Estimates, from a fitted model

Columns: ML-estimated highest phonon frequency [meV]; ML-estimated Young's modulus [gigapascals]; ML-estimated atomic volume [Å³ per atom]; ML-estimated formation enthalpy [eV atom⁻¹]
Na2SeS3 | 52.3 26.3 23.8 -0.72
Cs2RhN2 (space group P-3m1) | 130 32.2 26.8 -0.19
TbIn₀.₉₉Fe₀.₀₁O₃ | 77.5 169 13.90 -2.9
CsPbBr₂.₇₄Cl₀.₂₆ | 17.6 19.3 38.5 -1.4
Ga₃Sb₀.₉₅Te₀.₀₅P₂ | 44.3 111 22.8 -0.40
Hf₀.₁Zr₀.₉SiO₄ (space group #141) | 126 275 10.92 -3.5
Cs2ZnI4 | 20.1 12.1 47.1 -1.4
CRuO₄ | 181 106 11.07 -1.3
NaMo2LiO7 | 122 59 13.62 -2.1
Zr₂Y₃Si₂IO₁₆ | 115 170 12.32 -3.2
OsS4 | 63.6 47.2 20.9 -0.29
BaCa₂FeSO₃ | 74.1 103 17.67 -2.6
AgS₂ | 59.6 45.4 19.64 -0.09
Cd₃Te₂Cl₂ | 28.7 31.8 28.8 -0.8
Ti₃MgO | 59.7 169 14.63 -1.2
K₂P₃O₈ | 154 41.9 15.08 -2.5
FeI₂.₉Cl₀.₁O₉ | 108 58 14.65 -0.55
KGa(NH₂)₄ | 412 36.3 10.42 -0.36
LiGd(CO₃)₂ | 183 99 10.73 -2.4
BTe2Br | 89.7 24.1 28.2 -0.18
HfZnN2 | 86.2 237 12.16 -1.2
Rb₃Pd₂Br₉ | 31.3 16.4 32.0 -1.2
Ag₃VS₄ | 56.4 26.8 23.5 -0.42
SrMnBi₂O₆ | 81.9 117 13.95 -1.9
Na₃ZnMg₉Pt₃O₃₀ | 107 116 11.76 -1.6
Sb₃Ge₄Se₈Cl | 34.2 40.2 26.2 -0.34
Sc2PtC2 | 118 178 13.43 -0.73
CaF₆Ru | 78.8 29.6 14.92 -2.8
Cl₆In₂Tl₂ | 31.5 20.9 29.1 -1.2
Ir5Ge | 29.0 331 14.40 -0.07
Na3BiS3 | 37.3 37.5 23.5 -1.0
AgSiNO (space group P21/m) | 141 109 13.07 -1.3